Estimated by a model fitted to DFT

Q: What does ML-estimated HSE06 give for a magnesium–arsenic defect pair (Mg_B–As_N) in h-BN?
A: The pair binding energy for (As_N-Mg_B) (q = 0) from As_N (q = 0) + Mg_B (q = 0) (positive = bound) is 1.8 eV.

Q: What does ML-estimated HSE06 give for a lutetium–carbon defect pair (Lu_Ga–C_As) in zinc-blende GaAs?
A: The pair binding energy for (C_As-Lu_Ga) (q = -1) from C_As (q = -1) + Lu_Ga (q = 0) (positive = bound) is 0.25 eV.

Q: What does estimated HSE06 give for a lithium–antimony defect pair (Liᵢ–Sb_Si) in c-Si?
A: The pair binding energy for neutral defects (positive = bound) is -0.1 eV.

Q: What does ML-estimated HSE06 give for a hafnium–bismuth defect pair (Hf_Ge–Bi_Ge) in diamond-cubic Ge (space group Fd3̄m, cubic)?
A: The pair binding energy for Fermi energy at the valence band edge (positive = bound) is 0.11 eV.

Q: What does ML-estimated HSE06 give for a vacancy–calcium defect pair (V_O–Ca_Mg) in rock-salt MgO?
A: The pair binding energy for (Ca_Mg-V_O) (q = +2) from Ca_Mg (q = 0) + V_O (q = +2) (positive = bound) is 0.12 eV.

Task: estimate the ML-predicted HSE06 result for a tin–selenium defect pair (Sn_In–Se_O) in bixbyite In₂O₃ (space group Ia3̄, cubic).
Answer: pair binding energy for Fermi level at the host's own trapped hole's level (positive = bound) -1.91 eV

Task: estimate the estimated HSE06 result for an oxygen–germanium defect pair (O_F–Ge_Ca) in CaF₂ (space group Fm3̄m, cubic).
Answer: pair binding energy for (Ge_Ca-O_F) (q = -1) from Ge_Ca (q = 0) + O_F (q = -1) (positive = bound) 0.97 eV

Task: estimate the ML-estimated HSE06 result for Br on N's site next to P on Si's site in β-Si3N4 (space group P63/m).
Answer: pair binding energy for (Br_N-P_Si) (q = -1) from Br_N (q = 0) + P_Si (q = -1) (positive = bound) 2.57 eV

Q: What does ML-HSE06 give for In on Al's site next to Li on Al's site in alpha-Al2O3 (space group R-3c)?
A: The pair binding energy for Fermi energy at mid-gap (positive = bound) is 0.13 eV.

Task: estimate the surrogate HSE06 result for an oxygen–magnesium defect pair (Oᵢ–Mg_C) in 4H-SiC.
Answer: pair binding energy for Fermi energy at the valence band edge (positive = bound) 1.88 eV

Q: What does ML-predicted HSE06 give for a strontium–fluorine defect pair (Sr_Y–F_O) in bixbyite Y₂O₃?
A: The pair binding energy for (F_O-Sr_Y) (q = -2) from F_O (q = -1) + Sr_Y (q = -1) (positive = bound) is -0.17 eV.

Task: estimate the ML-HSE06 result for a sodium–boron defect pair (Na_Si–B_Si) in α-quartz SiO₂ (space group P3₂21, trigonal).
Answer: pair binding energy for (B_Si-Na_Si) (q = -2) from B_Si (q = -1) + Na_Si (q = -1) (positive = bound) 0.87 eV